Surrogate-model predictions

Cu2O, W in interstitial configuration carrying total charge +4, cuprite by surrogate r2SCAN => migration energy 1.04 eV
rock-salt MgO, Co interstitial with charge +2 by estimated r2SCAN => migration enthalpy 0.58 eV
α-Al2O3, interstitial Nb atom in charge state +5 by ML-r2SCAN => hopping barrier for long-range diffusion 4.76 eV
Y2O3 (Ia-3), -1 state of P(i), bixbyite by ML-estimated r2SCAN => migration barrier 1.43 eV
BAs, +2 state of Ru interstitial, zinc-blende by ML-r2SCAN => migration barrier 2.12 eV
GeO2 (P42/mnm), substitutional N on the O sublattice diffusing with a O vacancy, q = +3, rutile by estimated r2SCAN => energy barrier for diffusion (excluding formation) 2.23 eV
zinc blende AlAs, interstitial vanadium diffusion, q = 0 by estimated HSE06 => migration barrier 1.51 eV
3C-SiC, Mo_C bound to a nearest-neighbour C vacancy in charge state +2 by surrogate HSE06 => migration enthalpy 5.88 eV
HfO2 (Pca21), Te in interstitial configuration in the -2 charge state, polar orthorhombic by ML-predicted r2SCAN => kinetic barrier to long-range diffusion 1.2 eV
C, diffusing Ga interstitials [-1], diamond-cubic by ML-estimated HSE06 => hopping barrier for long-range diffusion 4.14 eV
ZnTe, +1 state of interstitial H atoms, zinc-blende by estimated HSE06 => hopping barrier for long-range diffusion 0.54 eV
YOF (R-3m), Bi migration by the interstitial mechanism, rhombohedral, charge -1 by ML-r2SCAN => migration barrier 1.47 eV
ZnSe, Pd_i carrying total charge +2, zinc-blende by ML-HSE06 => hopping barrier for long-range diffusion 0.62 eV
ZnS (F-43m), Ta migration by the interstitial mechanism, zinc-blende, charge +3 by ML-predicted r2SCAN => migration barrier 1.36 eV
monoclinic ZrO2, Nb_i, q = +2 by ML-HSE06 => diffusion barrier 2.6 eV
CdTe, interstitial Sr, q = +2, zinc-blende by ML-predicted HSE06 => migration barrier 1.02 eV